ML-r2SCAN meta-GGA predicts that Ti6Ag3Pd12Se8 in R-3m has a spectral extent of optical hyperbolicity of 0.00 eV.
ML-r2SCAN + SOC predicts that O20H14N4 in P-1 has a r2SCAN band gap with spin-orbit coupling of 2.7 eV.
ML-r2SCAN meta-GGA predicts that IrPt$_{2}$B$_{2}$ in C2/m has an Im ε$_{inter}$ at ħω = 0.5 eV of 43.
ML-r2SCAN meta-GGA predicts that Ag$_{4}$MoO$_{4}$ in I$\bar{4}$ has a phonon free energy F$_{ph}$(50 K) of 44 meV atom⁻¹.